amorphous Ga16Te84 was studied in ML-r²SCAN+D3 (remark: a learned potential made the glass), where its formation energy equals -0.03 eV atom⁻¹.

non-crystalline (SiO<sub>2</sub>)<sub>0.758</sub>(La<sub>2</sub>O<sub>3</sub>)<sub>0.124</sub>(Al<sub>2</sub>O<sub>3</sub>)<sub>0.118</sub> was studied in ML-r²SCAN (remark: a learned potential made the glass), where its formation energy equals -3.13 eV atom⁻¹.

Within ML-r²SCAN+D3, a-Ir<sub>69</sub>Ga<sub>18</sub>Sb<sub>13</sub> (remark: a learned potential made the glass) is found to have a formation energy of -1.37 eV atom⁻¹.

melt-quenched amorphous Mg–Ta–O (41.1 at.% Mg, 5.1 at.% Ta and 53.8 at.% O) was studied in ML-r²SCAN (remark: a learned potential made the glass), where its formation energy equals -2.80 eV atom⁻¹.

Within ML-r²SCAN, non-crystalline (Ta<sub>2</sub>O<sub>5</sub>)<sub>0.87</sub>(Sc<sub>2</sub>O<sub>3</sub>)<sub>0.13</sub> (remark: a learned potential made the glass) is found to have a formation energy of -2.90 eV atom⁻¹.

non-crystalline Si<sub>7</sub>Te<sub>89</sub>Se<sub>4</sub> was studied in ML-r²SCAN+D3 (remark: a learned potential made the glass), where its formation energy equals 0.09 eV atom⁻¹.

amorphous Si66Ta18Ti16 oxynitride with 36% N was studied in ML-r²SCAN (remark: a learned potential made the glass), where its formation energy equals -2.18 eV atom⁻¹.

Within ML-r²SCAN+D3, non-crystalline Ge<sub>16</sub>Si<sub>16</sub>Se<sub>21</sub>S<sub>47</sub> (remark: a learned potential made the glass) is found to have a formation energy of -0.39 eV atom⁻¹.

Within ML-r²SCAN, non-crystalline Ga<sub>0.77</sub>Ta<sub>0.23</sub>O<sub>1.073</sub>N<sub>0.438</sub> (remark: a learned potential made the glass) is found to have a formation energy of -1.93 eV atom⁻¹.

Within ML-r²SCAN+D3, non-crystalline Ga<sub>9</sub>Sb<sub>26</sub>Te<sub>65</sub> (remark: a learned potential made the glass) is found to have a formation energy of -0.06 eV atom⁻¹.

Within ML-r²SCAN, non-crystalline Si<sub>0.59</sub>Ta<sub>0.41</sub>O<sub>1.268</sub>N<sub>0.625</sub> (remark: a learned potential made the glass) is found to have a formation energy of -2.20 eV atom⁻¹.

non-crystalline (La<sub>2</sub>O<sub>3</sub>)<sub>0.387</sub>(SiO<sub>2</sub>)<sub>0.54</sub>(Ta<sub>2</sub>O<sub>5</sub>)<sub>0.073</sub> was studied in ML-r²SCAN (remark: a learned potential made the glass), where its formation energy equals -3.40 eV atom⁻¹.

non-crystalline Si<sub>43</sub>S<sub>57</sub> was studied in ML-r²SCAN+D3 (remark: a learned potential made the glass), where its formation energy equals -0.49 eV atom⁻¹.

non-crystalline Si<sub>4</sub>As<sub>15</sub>Te<sub>23</sub>Se<sub>58</sub> was studied in ML-r²SCAN+D3 (remark: a learned potential made the glass), where its formation energy equals -0.01 eV atom⁻¹.

non-crystalline Sb<sub>88</sub>Se<sub>12</sub> was studied in ML-r²SCAN+D3 (remark: a learned potential made the glass), where its formation energy equals -0.02 eV atom⁻¹.

non-crystalline Si<sub>12</sub>Sb<sub>10</sub>Se<sub>78</sub> was studied in ML-r²SCAN+D3 (remark: a learned potential made the glass), where its formation energy equals -0.13 eV atom⁻¹.

Within ML-r²SCAN+D3, non-crystalline As<sub>18</sub>S<sub>82</sub> (remark: a learned potential made the glass) is found to have a formation energy of 0.02 eV atom⁻¹.

Within ML-r²SCAN, non-crystalline (Y<sub>2</sub>O<sub>3</sub>)<sub>0.626</sub>(SiO<sub>2</sub>)<sub>0.374</sub> (remark: a learned potential made the glass) is found to have a formation energy of -3.47 eV atom⁻¹.

Within ML-r²SCAN+D3, non-crystalline Ge<sub>36</sub>Si<sub>10</sub>Se<sub>54</sub> (remark: a learned potential made the glass) is found to have a formation energy of -0.19 eV atom⁻¹.

Within ML-r²SCAN, non-crystalline (Al<sub>2</sub>O<sub>3</sub>)<sub>0.613</sub>(SiO<sub>2</sub>)<sub>0.387</sub> (remark: a learned potential made the glass) is found to have a formation energy of -3.06 eV atom⁻¹.

Within ML-r²SCAN, amorphous As82Mg13Y5 oxynitride with 37% N (remark: a learned potential made the glass) is found to have a formation energy of -1.43 eV atom⁻¹.

Within ML-r²SCAN, non-crystalline Si<sub>0.93</sub>Ta<sub>0.07</sub>O<sub>1.357</sub>N<sub>0.452</sub> (remark: a learned potential made the glass) is found to have a formation energy of -2.34 eV atom⁻¹.

non-crystalline (La<sub>2</sub>O<sub>3</sub>)<sub>0.333</sub>(SiO<sub>2</sub>)<sub>0.45</sub>(Al<sub>2</sub>O<sub>3</sub>)<sub>0.217</sub> was studied in ML-r²SCAN (remark: a learned potential made the glass), where its formation energy equals -3.37 eV atom⁻¹.

Within ML-r²SCAN, non-crystalline Si<sub>0.55</sub>Y<sub>0.45</sub>O<sub>1.142</sub>N<sub>0.422</sub> (remark: a learned potential made the glass) is found to have a formation energy of -2.79 eV atom⁻¹.